Surrogate-model predictions

According to estimated hybrid DFT (HSE06), a complex of a Li interstitial defect and O-site F in polar orthorhombic HfO<sub>2</sub> [Pca2<sub>1</sub>, No. 29] has a pairing energy for neutral pair from neutral constituents (isolated defects minus complex) of 0.84 eV.

At the ML-hybrid DFT (HSE06) level, a complex of a Na interstitial defect and a missing Si atom in alpha-quartz O<sub>2</sub>Si shows a pairing energy for v<sub>Si</sub>′′′ + Na<sub>i</sub><sup>•</sup> → (v<sub>Si</sub>-Na<sub>i</sub>)′′ (isolated defects minus complex) of 4.91 eV.

According to ML-estimated hybrid DFT (HSE06), a complex of Zr-site La and Zr-site Ge in hafnium zirconium oxide (HfZrO<sub>4</sub>) [Pc, No. 7] (an ordered alloy) has a pairing energy for neutral pair from neutral constituents (isolated defects minus complex) of 0.67 eV.

At the surrogate hybrid DFT (HSE06) level, a complex of Al-site Mn and O-site F in alpha-Al<sub>2</sub>O<sub>3</sub> [R-3c, No. 167] shows a pairing energy for F<sub>O</sub><sup>•</sup> + Mn<sub>Al</sub><sup>•</sup> → (F<sub>O</sub>-Mn<sub>Al</sub>)<sup>••</sup> (isolated defects minus complex) of -0.29 eV.

According to ML-hybrid DFT (HSE06), a complex of C-site O and Si-site Mg in β-CSi has a pairing energy for Mg<sub>Si</sub>′′ + O<sub>C</sub><sup>••</sup> → (Mg<sub>Si</sub>-O<sub>C</sub>)<sup>×</sup> (isolated defects minus complex) of 3.57 eV.

According to ML-predicted hybrid DFT (HSE06), P on Si's site next to interstitial Cu in diamond cubic Si [Fd-3m] has a pairing energy for P<sub>Si</sub><sup>•</sup> + Cu<sub>i</sub><sup>×</sup> → (P<sub>Si</sub>-Cu<sub>i</sub>)<sup>•</sup> (isolated defects minus complex) of 0.05 eV.

According to estimated hybrid DFT (HSE06), a complex of a missing Se atom and Zn-site Sr in zinc selenide (ZnSe) has a pairing energy for Sr<sub>Zn</sub><sup>×</sup> + v<sub>Se</sub>′′ → (Sr<sub>Zn</sub>-v<sub>Se</sub>)′′ (isolated defects minus complex) of 0.86 eV.

At the ML-hybrid DFT (HSE06) level, a complex of Ga-site P and Ga-site Mg in gallium nitride (GaN) shows a pairing energy for Mg<sub>Ga</sub>′ + P<sub>Ga</sub><sup>••</sup> → (Mg<sub>Ga</sub>-P<sub>Ga</sub>)<sup>•</sup> (isolated defects minus complex) of 1.06 eV.

At the ML-predicted hybrid DFT (HSE06) level, F on O's site next to interstitial vanadium (V, which isn't a vacancy) in wurtzite BeO [P63mc] shows a pairing energy for F<sub>O</sub><sup>•</sup> + vanadium<sub>i</sub>′ → (F<sub>O</sub>-vanadium<sub>i</sub>)<sup>×</sup> (isolated defects minus complex) of 2.6 eV.

According to ML-predicted hybrid DFT (HSE06), Fe on Sn's site next to Nb on Sn's site in rutile SnO2 [P42/mnm] has a pairing energy for neutral pair from neutral constituents (isolated defects minus complex) of 0.23 eV.

At the surrogate hybrid DFT (HSE06) level, Al on Ge's site next to Ca on Si's site in zinc-blende SiGe [F-43m] (an ordered alloy) shows a pairing energy for neutral pair from neutral constituents (isolated defects minus complex) of 0.74 eV.

According to ML-estimated hybrid DFT (HSE06), a complex of Y-site Sc and Y-site Cd in cubic O<sub>3</sub>Y<sub>2</sub> has a pairing energy for Cd<sub>Y</sub><sup>•</sup> + Sc<sub>Y</sub><sup>•</sup> → (Cd<sub>Y</sub>-Sc<sub>Y</sub>)<sup>••</sup> (isolated defects minus complex) of 0.26 eV.

According to surrogate hybrid DFT (HSE06), B on Ga's site next to Ti on Ga's site in β-Ga2O3 [C2/m] has a pairing energy for B<sub>Ga</sub><sup>×</sup> + Ti<sub>Ga</sub><sup>•</sup> → (B<sub>Ga</sub>-Ti<sub>Ga</sub>)<sup>•</sup> (isolated defects minus complex) of 0.15 eV.

According to estimated hybrid DFT (HSE06), a complex of Hf-site P and Hf-site Mg in zircon-type HfO<sub>4</sub>Si has a pairing energy for p-type limit, E<sub>F</sub> = E<sub>v</sub> (isolated defects minus complex) of 0.4 eV.

At the surrogate hybrid DFT (HSE06) level, a complex of In-site Mg and In-site B in c-In<sub>2</sub>O<sub>3</sub> shows a pairing energy for B<sub>In</sub><sup>×</sup> + Mg<sub>In</sub>′ → (B<sub>In</sub>-Mg<sub>In</sub>)′ (isolated defects minus complex) of 0.07 eV.

At the ML-hybrid DFT (HSE06) level, Si on O's site next to interstitial vanadium (V, which isn't a vacancy) in tetragonal SrTiO3 [I4/mcm] shows a pairing energy for Fermi level at the host's own trapped hole's level (isolated defects minus complex) of -1.9 eV.